Estimates for ideal, clean interfaces

Pa-3 MgTe2(110) on R-3m B(11-20) was studied in ML-r²SCAN+rVV10, where its work of separation equals 1.8 J/m².
Within ML-r²SCAN+rVV10, hexagonal YCu$_5$(10$\bar{1}$0) with a tetragonal W$_2$B(001) overlayer is found to have a work of separation of 3.9 J/m².
Within ML-r²SCAN+rVV10, cubic RbCaF$_3$(100) with a cubic Co(110) overlayer (remark: this method failed a lab check: work of separation) is found to have a work of separation of 0.6 J/m².
Within ML-r²SCAN+rVV10, hexagonal Pm(0001) with a hexagonal AlB$_2$(10$\bar{1}$2) overlayer is found to have a work of separation of 3.2 J/m².
Within ML-r²SCAN+rVV10, P21/m ZrTe3(001) on Fm-3m Rh(110) is found to have a work of separation of 2.3 J/m².
Within ML-r²SCAN+rVV10, cubic TiN(100) with an orthorhombic Ir$_3$Si$_4$(100) overlayer is found to have a work of separation of 2 J/m².
cubic Ti$_2$C(111) with a cubic DyH$_2$(111) overlayer was studied in ML-r²SCAN+rVV10, where its work of separation equals 2.9 J/m².
Within ML-r²SCAN+rVV10, cubic HoHg(110) with a tetragonal Ta$_5$Ge$_3$(101) overlayer is found to have a work of separation of 2.9 J/m².
cubic ZrIr$_3$(100) with a hexagonal Pt$_2$Si$_3$(0001) overlayer was studied in ML-r²SCAN+rVV10, where its work of separation equals 5.1 J/m².
tetragonal Mo$_2$N(101) with a cubic SrHg(100) overlayer was studied in ML-r²SCAN+rVV10, where its work of separation equals 2.6 J/m².
hexagonal AlN(11$\bar{2}$0) with an orthorhombic ZrGe$_2$(001) overlayer was studied in ML-r²SCAN+rVV10 (remark: this method failed a lab check: work of separation), where its work of separation equals 1.7 J/m².
Cr(110)/rock salt-type ScN(001) was studied in ML-r²SCAN+rVV10 (remark: this method failed its lab check), where its work of separation equals 2 J/m².
cubic KBr(100) with a hexagonal MoP(0001) overlayer was studied in ML-r²SCAN+rVV10 (remark: this method failed a lab check: work of separation), where its work of separation equals 0.6 J/m².
Within ML-r²SCAN+rVV10, I-42d AgGaTe2(101) on P63/mmc BN(0001) is found to have a work of separation of 0.2 J/m².
hexagonal CdBr$_2$(0001) [4H polytype] with a cubic NdCd(111) overlayer was studied in ML-r²SCAN+rVV10 (remark: this method failed a lab check: work of separation), where its work of separation equals 0.9 J/m².
P4/nmm SnO(001) on R-3m Bi2Te3(0001) was studied in ML-r²SCAN+rVV10, where its work of separation equals 0.3 J/m².
Within ML-r²SCAN+rVV10, rhombohedral Ba$_2$NF(10$\bar{1}$4) with a cubic Ag(110) overlayer (remark: this method failed a lab check: work of separation) is found to have a work of separation of 1.1 J/m².
Within ML-r²SCAN+rVV10, trigonal Ni$_2$In$_3$(0001) with a cubic Rh$_2$P(111) overlayer is found to have a work of separation of 2.2 J/m².
Pt(001)/Al-terminated 211 MAX-type Nb$_2$AlC(0001) was studied in ML-r²SCAN+rVV10 (remark: this method has passed no lab check, and failed one on pairs that react), where its work of separation equals 5.8 J/m².
Within ML-r²SCAN+rVV10, trigonal La$_2$O$_2$S(0001) with a hexagonal Co(0001) overlayer (remark: this method failed a lab check: work of separation) is found to have a work of separation of 1.1 J/m².
Within ML-r²SCAN+rVV10, monoclinic CuAl(001) with a cubic ZrMo$_2$(100) overlayer is found to have a work of separation of 3.7 J/m².
cubic KH(110) with a cubic NiSi$_2$(110) overlayer was studied in ML-r²SCAN+rVV10 (remark: this method failed a lab check: work of separation), where its work of separation equals 1.3 J/m².
Within ML-r²SCAN+rVV10, Fm-3m YB12(110) on Fm-3m Li2Te(110) (remark: this method failed a lab check: work of separation) is found to have a work of separation of 1 J/m².
Fddd TiSi2(001) on Fm-3m Li2O(111) was studied in ML-r²SCAN+rVV10 (remark: this method failed a lab check: work of separation), where its work of separation equals 0.7 J/m².
Within ML-r²SCAN+rVV10, tetragonal Ti$_3$Ge(101) with an orthorhombic IrGe(001) overlayer is found to have a work of separation of 3.9 J/m².
Within ML-r²SCAN+rVV10, I4/mcm Ta2Si(112) on P3121 GaPO4(0001) (remark: this method failed a lab check: work of separation) is found to have a work of separation of 3.3 J/m².
Within ML-r²SCAN+rVV10, monoclinic BaBiO$_3$(010) with a tetragonal Mo$_3$B$_2$(201) overlayer (remark: this method failed a lab check: work of separation) is found to have a work of separation of 3.1 J/m².
Within ML-r²SCAN+rVV10, R-3m Bi4Se3(0001) on I-42d CuPN2(100) (remark: this method failed a lab check: work of separation) is found to have a work of separation of 1.1 J/m².
Within ML-r²SCAN+rVV10, rhombohedral RbDyS$_2$(0001) with an orthorhombic SrSi$_6$N$_8$(010) overlayer is found to have a work of separation of 0.3 J/m².
Within ML-r²SCAN+rVV10, hexagonal MoC(10$\bar{1}$0) with a tetragonal Hf$_3$Ge$_2$(100) overlayer is found to have a work of separation of 3.9 J/m².
Within ML-r²SCAN+rVV10, P63/mmc Tc(0001) on R-3m LaCuO2(01-12) (remark: this method failed a lab check: work of separation) is found to have a work of separation of 1.8 J/m².
Within ML-r²SCAN+rVV10, trigonal SiO$_2$(10$\bar{1}$0) with a cubic TaIr$_3$(111) overlayer (remark: this method failed a lab check: work of separation) is found to have a work of separation of 3.1 J/m².